{"compound": "NaAs2", "space_group": "P21/c", "system": "(111) surface", "method": "ML-DFT (r2SCAN)", "γ_surf [J/m^2]": 0.34}